Estimates for ideal, clean interfaces

With ML-predicted r²SCAN+rVV10, we obtain for Pn-3m Cu2O(110) on C2/m SrBi2O4(100) a work of separation of 0.91 J/m².

Calculations on cubic ScN(100) with a cubic LaN(100) overlayer with ML-predicted r²SCAN+rVV10 yield a work of separation of 0.76 J/m².

Calculations on F-43m ScNiSb(110) on I-42d CdSnAs2(101) with ML-predicted r²SCAN+rVV10 yield a work of separation of 1.63 J/m².

With ML-predicted r²SCAN+rVV10, we obtain for Fe(110)/orthorhombic perovskite-type CaZrO3(001) (remark: this method failed a lab check: a work of adhesion's change between two substrates) a work of separation of 1.66 J/m².

Calculations on orthorhombic BaZnOS(010) with an orthorhombic Cu3Sn(001) overlayer with ML-predicted r²SCAN+rVV10 (remark: this method failed a lab check: work of separation) yield a work of separation of 0.56 J/m².

Calculations on Fm-3m Al(111) on Pbam Ca2SnO4(010) with ML-predicted r²SCAN+rVV10 (remark: this method failed a lab check: work of separation) yield a work of separation of 2.17 J/m².

Calculations on Pd(111)/FeSi-type RhSi(110) with ML-predicted r²SCAN+rVV10 (remark: this method has passed no lab check, and failed one on pairs that react) yield a work of separation of 3.82 J/m².

Calculations on rock-salt ThSe(100) with a rhombohedral Pt3Te4(0001) overlayer with ML-predicted r²SCAN+rVV10 yield a work of separation of 1.17 J/m².

Calculations on cubic BaZrO3(110) with an α2-Ti3Al(20-21) overlayer with ML-predicted r²SCAN+rVV10 (remark: this method failed a lab check: work of separation) yield a work of separation of 2.11 J/m².

Calculations on hexagonal SrP(10-10) with a tetragonal TiAl(110) overlayer with ML-predicted r²SCAN+rVV10 (remark: this method failed a lab check: work of separation) yield a work of separation of 1.75 J/m².

With ML-predicted r²SCAN+rVV10, we obtain for cubic ZnS(110) with a rhombohedral RbTmS2(0001) overlayer a work of separation of 0.2 J/m².

Calculations on rhombohedral Sr2NBr(10-14) with a tetragonal InGaAs2(112) [zincblende (110)] overlayer with ML-predicted r²SCAN+rVV10 yield a work of separation of 0.78 J/m².